Estimated by a model fitted to DFT

Pb(111) on LaPO4(010) (monazite structure) | ML-r²SCAN+rVV10 (remark: this method failed a lab check: a work of adhesion's change between two substrates) | work of separation: 0.3 J/m²
tetragonal MnAl(201) on a monoclinic Ga2Se3(010) substrate | ML-r²SCAN+rVV10 (remark: this method failed a lab check: work of separation) | work of separation: 1.4 J/m²
Fm-3m Cs2PtCl6(100) on C2/c BiVO4(010) | ML-r²SCAN+rVV10 | work of separation: 0.2 J/m²
Pm-3m LuMg(100) on P3121 GeO2(01-11) | ML-r²SCAN+rVV10 (remark: this method failed a lab check: work of separation) | work of separation: 4.1 J/m²
rhombohedral LiPb(11-20) on a tetragonal ZnGeAs2(110) substrate | ML-r²SCAN+rVV10 (remark: this method failed a lab check: work of separation) | work of separation: 0.9 J/m²
TiSi2(010) (Cmcm) on a hexagonal close-packed Lu(0001) substrate | ML-r²SCAN+rVV10 | work of separation: 3.8 J/m²
Pm-3m ScRh3(111) on Cmcm Pd3Te2(010) | ML-r²SCAN+rVV10 | work of separation: 2.7 J/m²
Fm-3m ThN(100) on P63/mmc NbSe2(0001) | ML-r²SCAN+rVV10 | work of separation: 2.3 J/m²
Pnma GdScO3(110) on Pmc21 AlInN2(010) [wurtzite (10-10)] | ML-r²SCAN+rVV10 | work of separation: 1.5 J/m²
hexagonal Cr2AlC(10-10) on a body-centered cubic W(110) substrate | ML-r²SCAN+rVV10 | work of separation: 3.7 J/m²
I41/amd Sn(110) on P-6m2 NbN(10-11) | ML-r²SCAN+rVV10 | work of separation: 2.7 J/m²
Cu3Au-type NbIr3(100) on a tetragonal Zr3Te(110) substrate | ML-r²SCAN+rVV10 | work of separation: 5.9 J/m²